Formula, Symmetry, System, Method, Remark, Result
interface between crystalline Tc3Pt and a-HfO2, -, -, ML-r²SCAN, a learned potential made the glass; this method failed a lab check, metal gate effective work function 4.43 eV
Mo2O11PbSe2, "P-1, triclinic", -, ML-r2SCAN and r2SCAN+rVV10, -, ε_inf 4.43
cubic BP(110) grown on Gd2Te3(110) (Ia-3), -, -, ML-r2SCAN+rVV10, this method failed a lab check, separation work 0.71 J m-2
I4Ni9O2, "P-3c1, trigonal", "Va_I^0, I-rich conditions", ML-r²SCAN, -, formation energy E_f 1.76 eV
tetragonal Hf5Te4(100) grown on tetragonal Ni3P(110), -, -, ML-r2SCAN+rVV10, this method failed a lab check, separation work 1.41 J m-2
CaO12Pu3Tl4, "Im-3m, cubic", -, ML-r²SCAN, -, effective mass (holes) 1.55 m₀
a-SiO2/a-HfO2 heterostructure with a ternary oxide interlayer of 75 cation% Sn and 25 cation% Mg, -, -, ML-r²SCAN, a learned potential made the glass; this method failed a lab check; the HfO2 is largely crystalline, threshold voltage shift ΔV_th -0.097 V
LuTc2, "P6_3/mmc, hexagonal", -, ML-r²SCAN, -, bulk elastic modulus 190 GPa